{"compound": "Sr3Ga3Ge2TaO14", "space_group": "P321", "system": "at 300 K", "method": "ML-r2SCAN meta-GGA", "isotopically pure lattice thermal conductivity [W/(m K)]": 1.78}